Formula  Space group  Functional  Phonon-limited resistivity at 300 K [μΩ cm]
ScVB4  P6/mmm  ML-r²SCAN  9.4